Estimated by a model fitted to DFT

Q: What does ML-HSE06 give for Ni on B's site next to S on As's site in cubic BAs (F-43m)?
A: The binding energy E<sub>b</sub> for Ni<sub>B</sub><sup>0</sup> + S<sub>As</sub><sup>+1</sup> → (Ni<sub>B</sub>–S<sub>As</sub>)<sup>+1</sup> (isolated defects minus complex) is 0.64 eV.

Q: What does ML-predicted HSE06 give for a defect pair of interstitial Na and interstitial Li in cubic scandium oxide (Ia-3, #206) (remark: shallow levels aren't counted)?
A: The (+2/0) charge transition level above the VBM is 5.07 eV.

Q: What does surrogate HSE06 give for a defect pair of interstitial Be and O-site Se in monoclinic gallium oxide?
A: The binding energy E<sub>b</sub> for Fermi energy at the conduction band edge (isolated defects minus complex) is 0.19 eV.

Q: What does ML-HSE06 give for a defect pair of a Ga self-interstitial and interstitial C in wurtzite gallium nitride (P6<sub>3</sub>mc, #186) (remark: shallow levels aren't counted)?
A: The acceptor ionization energy (0/-1) is 3.19 eV.

Q: What does ML-predicted HSE06 give for a defect pair of interstitial Li and Hf-site Nb in monoclinic hafnium oxide (P2<sub>1</sub>/c, #14) (remark: shallow levels aren't counted)?
A: The (-1/-2) charge transition level below the CBM is 0.03 eV.

Q: What does ML-estimated HSE06 give for S on O's site next to Sn on Ti's site in anatase TiO2 (I41/amd)?
A: The binding energy E<sub>b</sub> for neutral defects (isolated defects minus complex) is 0.07 eV.

Q: What does ML-HSE06 give for a defect pair of Ga-site Si and Ga-site Ag in zinc-blende gallium antimonide?
A: The binding energy E<sub>b</sub> for Ag<sub>Ga</sub><sup>-1</sup> + Si<sub>Ga</sub><sup>+1</sup> → (Ag<sub>Ga</sub>–Si<sub>Ga</sub>)<sup>0</sup> (isolated defects minus complex) is 0.32 eV.

Q: What does ML-estimated r2SCAN give for Al migration by the interstitial mechanism in GeO2 (P42/mnm) (rutile, charge +1)?
A: The migration barrier is 1.64 eV.